Rough figures, taken from calculations and perturbed at random

monoclinic HfO₂, Ba_{Hf}–In_{Hf} complex / approximate HSE06 (remark: the host may rearrange around Ba_Hf–In_Hf(-1); the host may rearrange around Ba_Hf(0)) / complex binding energy ((Ba_{Hf}–In_{Hf})[-1] formed from Ba_{Hf}[0] + In_{Hf}[-1], positive means attraction): 1.26 eV
alpha-Al₂O₃, C_{Al}–Hf_{Al} complex / approximate HSE06 (remark: C_Al–Hf_Al(0) has rearranged away from the named sites; C_Al–Hf_Al(-2) has rearranged away from the named sites) / (0/-2) CTL above the VBM: 5.55 eV